Machine-learning estimates, not calculations

Ru(0001) (P63/mmc)/Nb3Au(111) (Pm-3n) junction by ML-r²SCAN+rVV10 -> work of separation 5.29 J/m²
TiW(100) (Fd-3m) [bcc (100)]/WC(10-10) (P-6m2) junction by ML-r²SCAN+rVV10 -> work of separation 5.27 J/m²